Estimated by a model fitted to DFT

When the Ta–vacancy pair moving on the Si sublattice in 3C-carborundum (q=+1) is calculated with ML-predicted hybrid DFT (HSE06), the migration barrier is 5.36 eV. When the B–La complex (BIn–LaIn) in cubic indium monophosphide (space group F-43m, No. 216) is calculated with surrogate hybrid DFT (HSE06), the pair binding energy for (B_In–La_In)× formed from B_In× + La_In× (positive = bound) is 0.25 eV. We ran ML-predicted hybrid DFT (HSE06) on a substitutional Pd dopant neighboring a substitutional vanadium dopant in c-elemental silicon (remark: shallow levels aren't counted) and found that its (+/0) level's depth below the conduction band minimum is 0.75 eV. When Cl on O's site next to interstitial Cr in β-Ga2O3 (space group C2/m) is calculated with ML-predicted hybrid DFT (HSE06) (remark: shallow levels aren't counted), the (4+/3+) level relative to the valence band maximum is 1.04 eV. When the Be–Sc complex (BeC–ScC) in cubic diamond (carbon) is calculated with ML-hybrid DFT (HSE06), the pair binding energy for (Be_C–Sc_C)′ formed from Be_C′ + Sc_C× (positive = bound) is 4.17 eV. When Cr hopping between interstitial positions in zinc-blende gallium monoarsenide (q=0) is calculated with estimated hybrid DFT (HSE06), the migration barrier is 0.57 eV. We ran surrogate hybrid DFT (HSE06) on the Ag–N complex (AgHf–NO) in monoclinic hafnium(IV) oxide (space group P21/c, No. 14) (remark: shallow levels aren't counted) and found that its (0/-) level relative to the valence band maximum is 2.52 eV. We ran surrogate DFT (r2SCAN) on Se hopping between interstitial positions in α-quartz silicon(IV) oxide (q=0) and found that its migration barrier is 0.62 eV. When Co migration by the interstitial mechanism in ZrO2 (space group P21/c) (monoclinic, charge +2) is calculated with ML-predicted hybrid DFT (HSE06), the migration barrier is 3.11 eV. When the Ti–C complex (Ti_Zn–C_i) in zinc-blende ZnTe is calculated with ML-hybrid DFT (HSE06), the pair binding energy for (Ti_Zn–C_i)′ formed from Ti_Zn× + C_i′ (positive = bound) is 0.73 eV. We ran surrogate hybrid DFT (HSE06) on the Sb–Ta complex (SbZr–TaHf) in monoclinic ordered Hf0.5Zr0.5O2 (space group Pc, No. 7) (alloy with ordered site occupancy) (remark: shallow levels aren't counted) and found that its (2-/4-) level relative to the valence band maximum is 5.25 eV. We ran ML-estimated hybrid DFT (HSE06) on the P–Li complex (P_Ga–Li_i) in hexagonal gallium mononitride and found that its pair binding energy for EF at the CBM (positive = bound) is 0.58 eV.